Machine-learning estimates, not calculations

crystal; functional; work of separation [J/m²]
cubic ruthenium aluminide (111) grown on hexagonal holmium(101̄1); ML-predicted r²SCAN+rVV10; 4.33